Estimated by a model fitted to DFT

Compound; Method; Remark; Interfacial work of separation [J/m²]
Pm-3m ScRh3 (100) on a Fd-3m LaPt2 (100) substrate; ML-r2SCAN+rVV10; -; 3.83
Pnma TiSi (210) on an I41/a ZrGeO4 (001) substrate; ML-r2SCAN+rVV10; this method failed a lab check: work of separation; 1.51